# Surrogate-model predictions for known or invented materials (not first-principles results)

We ran ML-r2SCAN+rVV10 on cesium chloride (Fm-3m, No. 225) (remark: without LO-TO splitting) and found that its highest Γ-point phonon frequency is 124 cm^-1.
When H$_{34}$C$_{40}$BrClO$_4$ (P-1, No. 2) is calculated with ML-r2SCAN+rVV10, the predicted energy band gap is 2.48 eV.